MnSc<sub>2</sub>F<sub>10</sub> (space group C2, no. 5) / ML-HSE06 / estimated least direct gap 4.10 eV
Ca<sub>6</sub>TeSe<sub>2</sub>S<sub>3</sub> (space group P-1, no. 2) / ML-HSE06 / estimated least direct gap 3.00 eV